# Approximate values from a learned model for possibly hypothetical materials

* YZrAl3V2Co9 [P4/mmm]: ML-r2SCAN Im ε_inter at ħω = 2 eV 26.7
* Zr2NiAgPd4 [Pmmn]: ML-r2SCAN Im ε_inter at ħω = 2 eV 26.5
* MgRu5Zn4 [P42/mmc]: ML-r2SCAN Im ε_inter at ħω = 2 eV 19.8
* HfTi2O [Cmcm]: ML-r2SCAN Im ε_inter at ħω = 2 eV 22.8
* Ba4SnCa5 [P4/mmm]: ML-r2SCAN Im ε_inter at ħω = 2 eV 7.1
* Ba6Al7Ni14Sn3 [P63/mmc]: ML-r2SCAN Im ε_inter at ħω = 2 eV 13.0
* Y4PdAu3 [Pmm2]: ML-r2SCAN Im ε_inter at ħω = 2 eV 11.2
* Al2ZrPdS [P4/mmm]: ML-r2SCAN Im ε_inter at ħω = 2 eV 17.1